{"compound": "Si1−xSnx (x = 0.0625)/germanium heterojunction (substrate: Si0.75Ge0.25(001))", "method": "ML-HSE06+SOC", "remark": "this method failed a lab check", "VBM of Si0.9375Sn0.0625 relative to Ge [eV]": -0.8}
{"compound": "strontium silver palladium fluoride (SrAg2PdF6)", "space_group": "C2/m", "method": "ML-r2SCAN meta-GGA", "effective mass of electrons [m_0]": 7}
{"compound": "AuGeC", "space_group": "Cmcm", "method": "ML-r2SCAN meta-GGA", "remark": "without LO-TO splitting", "highest phonon wavenumber at q = 0 (without LO–TO splitting) [cm⁻¹]": 1207}
{"compound": "Pd5AuH2", "space_group": "P-3m1", "method": "ML-r2SCAN meta-GGA", "bulk modulus B_0 [GPa]": 175}
{"compound": "C24H32P2NiO10", "space_group": "P-1", "method": "ML-r2SCAN+rVV10", "estimated energy band gap [eV]": 2.6}
{"compound": "nickel ruthenium fluoride (NiRuF6)", "space_group": "P2/c", "system": "(011) surface plane", "method": "ML-r2SCAN+U", "VBM depth below vacuum [eV]": 7.4}
{"compound": "Fr2RbAsF6", "space_group": "Fm-3m", "system": "(110) surface plane", "method": "ML-r2SCAN meta-GGA", "surface energy σ [J/m2]": 0.2}
{"compound": "Lu5Si3 contact to 6H-SiC(0001)", "method": "ML-r2SCAN meta-GGA", "interface energy [J/m2]": 1.7}
{"compound": "zinc selenide/Zn0.4375Mg0.5625S0.6875Te0.3125 heterojunction (substrate: Zn0.375Cd0.625Se(001))", "method": "ML-HSE06+SOC", "remark": "this method failed a lab check", "VBM of ZnSe relative to Zn0.4375Mg0.5625S0.6875Te0.3125 [eV]": 0.1}
{"compound": "yttrium uranium thallium oxide (Y6UTl2O13)", "space_group": "P-1", "method": "ML-r2SCAN+U, with HSE06's ε∞", "total (electronic + ionic) dielectric constant": 18}
{"compound": "C16H28N2O4", "space_group": "P-1", "method": "ML-r2SCAN+rVV10", "modulus of rigidity [GPa]": 6}
{"compound": "ZnBi2O4", "space_group": "P2/m", "method": "ML-r2SCAN meta-GGA", "modulus of rigidity [GPa]": 22}
{"compound": "CuZn(110) on a potassium tantalate (110) substrate", "method": "ML-r2SCAN+rVV10 with HSE06 band edges", "n-type SBH [eV]": -0.3}
{"compound": "orthorhombic zirconium monogermanide (010)/hexagonal niobium nitride (10-10) stack", "method": "ML-r2SCAN+rVV10", "remark": "this method failed a lab check", "work of separation [J/m2]": 2.1}
{"compound": "MgHf7O6N6", "space_group": "Pa-3", "method": "ML-r2SCAN+rVV10", "modulus of rigidity [GPa]": 106}
{"compound": "lanthanum hafnium oxide (La2HfO5)", "space_group": "Cmcm", "method": "ML-r2SCAN meta-GGA", "clamped-ion permittivity ε_∞ computed with the r2SCAN functional": 3.8}